Values estimated by a neural network for possibly hypothetical materials (not calculations)

| Compound | Symmetry | Case | Method | Formation energy [eV] |
|---|---|---|---|---|
| PtY4Zn3 | P4/mmm | neutral vacancy on the zinc sublattice, μ_Zn at the Zn-rich limit | ML-DFT-r2SCAN | 1.3 |